Properties predicted by machine learning for real and hypothetical materials:

ML-r²SCAN+rVV10 run on melt-quenched amorphous 33.6Ga2O3-26.4In2O3-25.6TiO2-14.4SnO2 (mol%) (remark: a learned potential made the glass) finished: formation energy E_f = -2.13 eV atom⁻¹
ML-r²SCAN+rVV10 run on melt-quenched amorphous C67Si21H12 (ρ = 2.715 g/cm³) (remark: a learned potential made the glass) finished: formation energy E_f = 0.43 eV atom⁻¹
ML-r²SCAN+rVV10 run on amorphous C37Si33Hf30 oxide (remark: a learned potential made the glass) finished: formation energy E_f = -2.92 eV atom⁻¹
ML-r²SCAN+rVV10 run on amorphous Cu74Ga21Y5 oxide (remark: a learned potential made the glass) finished: formation energy E_f = -1.49 eV atom⁻¹
ML-r²SCAN+rVV10 run on amorphous Te49Si40P11 oxide (remark: a learned potential made the glass) finished: formation energy E_f = -1.93 eV atom⁻¹
ML-r²SCAN+rVV10 run on melt-quenched amorphous 32.5Ta2O5-59.6HfO2-7.9SiO2 (mol%) (remark: a learned potential made the glass) finished: formation energy E_f = -3.31 eV atom⁻¹
ML-r²SCAN+rVV10 run on melt-quenched amorphous Sb38Ge48Te14 (remark: a learned potential made the glass) finished: formation energy E_f = 0.14 eV atom⁻¹
ML-r²SCAN+rVV10 run on melt-quenched amorphous Zr0.76La0.24O1.276N0.403 (remark: a learned potential made the glass) finished: formation energy E_f = -3.18 eV atom⁻¹
ML-r2SCAN meta-GGA run on melt-quenched amorphous Ni46C28B26 (remark: a learned potential made the glass) finished: formation energy E_f = 0.18 eV atom⁻¹
ML-r²SCAN+rVV10 run on amorphous Ba62La38 oxide (remark: a learned potential made the glass) finished: formation energy E_f = -3.13 eV atom⁻¹
ML-r²SCAN+rVV10 run on melt-quenched amorphous 54.1HfO2-18.2La2O3-16.9Y2O3-10.8SiO2 (mol%) (remark: a learned potential made the glass) finished: formation energy E_f = -3.74 eV atom⁻¹
ML-r²SCAN+rVV10 run on melt-quenched amorphous Si72N24O4 (ρ = 2.246 g/cm³) (remark: a learned potential made the glass) finished: formation energy E_f = -0.38 eV atom⁻¹
ML-r²SCAN+rVV10 run on melt-quenched amorphous 83ZrO2-17Sc2O3 (mol%) (remark: a learned potential made the glass) finished: formation energy E_f = -3.71 eV atom⁻¹
ML-r²SCAN+rVV10 run on amorphous P91Pb9 oxide (remark: a learned potential made the glass) finished: formation energy E_f = -2.16 eV atom⁻¹
ML-r²SCAN+rVV10 run on melt-quenched amorphous 48.4In2O3-36.1SnO2-15.6Ga2O3 (mol%) (remark: a learned potential made the glass) finished: formation energy E_f = -1.81 eV atom⁻¹
ML-r²SCAN+rVV10 run on melt-quenched amorphous 68MgO-32HfO2 (mol%) (remark: a learned potential made the glass) finished: formation energy E_f = -3.23 eV atom⁻¹